Estimated by a model fitted to DFT

| Formula | Theory | Remark | Work of separation [J m⁻²] |
|---|---|---|---|
| film of LiTl(100) [Pm-3m] on Cu2SnTe3(010) [Imm2] | ML-predicted r2SCAN+rVV10 | - | 1.14 |
| film of MoO2(010) [P2_1/c] on TiSe(10-10) [P6_3/mmc] | ML-predicted r2SCAN+rVV10 | - | 1.68 |
| I4/m Zr5Te4(100) on P4/nmm PaAs2(001) | ML-predicted r2SCAN+rVV10 | - | 0.54 |
| film of MoTe2(0001) [P6_3/mmc] on PrBr3(10-11) [P6_3/m] | ML-predicted r2SCAN+rVV10 | - | 0.18 |
| film of PtCoO2(01-12) [R-3m] on Hf(10-11) [P6_3/mmc] | ML-predicted r2SCAN+rVV10 | - | 4.69 |
| film of ZnO(11-20) [P6_3mc] on MgMoN2(0001) [P6_3/mmc] | ML-predicted r2SCAN+rVV10 | - | 2.26 |
| film of Er(0001) [P6_3/mmc] on Zr2Ni(101) [I4/mcm] | ML-predicted r2SCAN+rVV10 | - | 2.88 |
| film of BaF2(111) [Fm-3m] on K2UO4(001) [I4/mmm] | ML-predicted r2SCAN+rVV10 | - | 0.26 |
| Pnma TiB(101) on Pm-3m Ti3AlC(100) | ML-predicted r2SCAN+rVV10 | - | 4.39 |
| film of HfRu(111) [Pm-3m] on Y2BiO2(101) [I4/mmm] | ML-predicted r2SCAN+rVV10 | - | 2.27 |
| P-3m1 PdTe2(0001) on P6222 NbSi2(0001) | ML-predicted r2SCAN+rVV10 | - | 1.59 |
| film of Cu3Al(021) [Pmmn] on WTe2(001) [Pmn2_1] | ML-predicted r2SCAN+rVV10 | - | 0.79 |
| film of Au(111) [Fm-3m] on Mo3Ge(100) [Pm-3n] | ML-predicted r2SCAN+rVV10 | - | 3.09 |
| film of CoS2(100) [Pa-3] on Gd2BiO2(001) [I4/mmm] | ML-predicted r2SCAN+rVV10 | - | 3.19 |
| film of CoPt(101) [P4/mmm] on Ca2V2O7(100) [P-1] | ML-predicted r2SCAN+rVV10 | this method failed a lab check: work of separation | 1.06 |
| film of NbB2(11-20) [P6/mmm] on TmIn3(111) [Pm-3m] | ML-predicted r2SCAN+rVV10 | - | 2.79 |